formula; theory; remark; per-atom formation energy [eV per atom]
amorphous Co0.77P0.16B0.07; ML-DFT (r2SCAN); a learned potential made the glass; -0.1
amorphous As18Sb9Te31Se42; ML-r²SCAN+rVV10; a learned potential made the glass; 0.0